Estimates, from a fitted model

# ML-estimated volume per atom [Å³/atom]
CuSbTe<sub>6</sub>P<sub>2</sub> is 29
CeON is 13.7
VAg<sub>2</sub>O<sub>3</sub>Cl is 15.4
Na<sub>0.99</sub>Li<sub>0.01</sub>NdO<sub>2</sub> is 15.1
K2BeAs2O7 is 14.7
Y<sub>2</sub>Zr<sub>6</sub>O is 22
LiZn<sub>4</sub>SbO<sub>7</sub> [P6<sub>3</sub>mc, No. 186] is 11.0
LaSiRh3 is 16.8
BaNdGa<sub>2</sub>O<sub>5</sub> is 13.5
Y10Si4S15 is 22
CdCu is 15.7
SbOF<sub>5</sub> is 14.9
GaB<sub>6</sub>H<sub>6</sub>C<sub>2</sub>Cl<sub>6</sub> is 15.9
TaPb<sub>2</sub>S<sub>2</sub>ClO<sub>8</sub> is 15.6
Sb<sub>4</sub>S<sub>3</sub> is 26
MoSBr4 is 30
MgGa<sub>1.98</sub>Ru<sub>0.02</sub>O<sub>4</sub> [Fd-3m, No. 227] is 10.2
K<sub>3</sub>LuGe<sub>2</sub>O<sub>7</sub> is 16.2
GaGe<sub>3</sub>SBr<sub>19</sub> is 34
PH<sub>11</sub>C<sub>3</sub>BrClO is 11.7
Te<sub>0.9</sub>Se<sub>0.1</sub>O<sub>3</sub> is 11.7
Zn<sub>3</sub>In<sub>2</sub>Cl<sub>2</sub>O<sub>5</sub> is 14.9
Ho<sub>2</sub>P<sub>7</sub>Ir<sub>12</sub> is 14.7
Pr<sub>3</sub>LaN is 28